formula  theory  remark  static relative permittivity ε$_r$
a-HfGeO$_x$ (Hf:Ge = 56:44)  ML-r2SCAN  a learned potential made the glass  13.1
a-Si$_{0.56}$K$_{0.24}$Zn$_{0.2}$O$_x$  ML-r2SCAN  a learned potential made the glass  6.14
a-Hf$_{0.7}$Y$_{0.21}$La$_{0.09}$O$_x$  ML-r2SCAN  a learned potential made the glass  19.8
amorphous Ti49Fe36Hf15 oxide  ML-r2SCAN  a learned potential made the glass  23.2
a-TeHfTiO$_x$ (Te:Hf:Ti = 59:31:10)  ML-r2SCAN  a learned potential made the glass  17.9
amorphous In64Sn23Cu13 oxide  ML-r2SCAN  a learned potential made the glass  15.9
a-Se$_{0.78}$Y$_{0.16}$Ga$_{0.06}$  ML-r2SCAN  a learned potential made the glass  13.5
amorphous La46Y35Ge19 oxide  ML-r2SCAN  a learned potential made the glass  19.8